Rough figures, taken from calculations and perturbed at random

formula	case	theory	remark	+2/0 thermodynamic level (from VBM) [eV]
polar orthorhombic HfO2	nearest-neighbor pair of a missing O atom and Mg substituting for Hf	approximate HSE06	the host may rearrange around Mg_Hf–v_O(+2)	1.76